Estimated by a model fitted to DFT

tetragonal iron(II) fluoride (110) on a silicon carbide (110) (F-43m) substrate by surrogate r2SCAN+rVV10 => separation work 2.89 J/m²
Pm-3m TmTl(110) on Fm-3m TiC(100) by surrogate r2SCAN+rVV10 => separation work 2.18 J/m²
L12 trinickel silicide (110) on a rhombohedral cadmium chloride (0001) substrate by surrogate r2SCAN+rVV10 (remark: this method failed a lab check: work of separation) => separation work 0.78 J/m²
L21 Co$_2$MnAl (110) on an orthorhombic copper monotelluride (001) substrate by surrogate r2SCAN+rVV10 => separation work 1.23 J/m²
cubic rubidium hexachloroplatinate (100) on a cubic Ca$_3$SnO (100) substrate by surrogate r2SCAN+rVV10 => separation work 1.28 J/m²
I4/mmm Mn3Ga(001) on Fm-3m Ni(111) by surrogate r2SCAN+rVV10 => separation work 4.22 J/m²
tetragonal Hf$_3$Si$_2$ (100) on a cubic MgAg (110) substrate by surrogate r2SCAN+rVV10 => separation work 2.36 J/m²
P-3m1 TiSe2(0001) on C2/m Nb6C5(11-1) by surrogate r2SCAN+rVV10 => separation work 1.95 J/m²
hcp osmium (10-11) on a bcc potassium (100) substrate by surrogate r2SCAN+rVV10 => separation work 1.38 J/m²
hexagonal hafnium diboride (10-11) on a cubic lithium antimonide (110) substrate by surrogate r2SCAN+rVV10 (remark: this method failed a lab check: work of separation) => separation work 1.88 J/m²
cubic niobium monoxide (110) on a hexagonal vanadium aluminum carbide (0001) substrate by surrogate r2SCAN+rVV10 => separation work 2.34 J/m²
hexagonal scandium monotelluride (10-10) on a hexagonal beryllium oxide (10-10) substrate by surrogate r2SCAN+rVV10 (remark: this method failed a lab check: work of separation) => separation work 0.38 J/m²
cubic iridium (111) on a cubic barium oxide (100) substrate by surrogate r2SCAN+rVV10 (remark: this method failed a lab check: work of separation) => separation work 1.04 J/m²
monoclinic Nb$_2$Se (001) on a hexagonal cobalt (0001) substrate by surrogate r2SCAN+rVV10 => separation work 2.09 J/m²
orthorhombic chrome carbide (001) on a hexagonal yttrium diboride (11-20) substrate by surrogate r2SCAN+rVV10 => separation work 3.61 J/m²
orthorhombic Ru$_5$Si$_3$ (010) on a cubic TiIr$_3$ (100) substrate by surrogate r2SCAN+rVV10 => separation work 5 J/m²
trigonal germanium dioxide (10-10) on a cubic aluminum phosphide (110) substrate by surrogate r2SCAN+rVV10 => separation work 2.06 J/m²
hexagonal niobium nitride (10-10) on a cubic zinc sulfide (110) substrate by surrogate r2SCAN+rVV10 (remark: this method failed a lab check: work of separation) => separation work 0.35 J/m²
hexagonal nickel antimonide (10-10) on an orthorhombic copper germanium telluride (121) substrate by surrogate r2SCAN+rVV10 => separation work 0.76 J/m²
tetragonal niobium arsenide (001) on an antiperovskite Ti$_3$InN (111) substrate by surrogate r2SCAN+rVV10 => separation work 3.81 J/m²
Mg(0001) on Mo2N(001) (anti-anatase structure) by surrogate r2SCAN+rVV10 (remark: this method has passed no lab check, and failed one on pairs that react) => ideal work of separation (W$_{sep}$) 2.43 J/m²
cubic Ta$_3$Al$_2$C (110) on a cubic zinc selenide (110) substrate by surrogate r2SCAN+rVV10 (remark: this method failed a lab check: work of separation) => separation work 1.75 J/m²
R-3m PdCoO2(0001) on I4/mmm In(110) by surrogate r2SCAN+rVV10 => separation work 3.59 J/m²
cubic germanium (111) on an orthorhombic silver selenate (011) substrate by surrogate r2SCAN+rVV10 => separation work 1.07 J/m²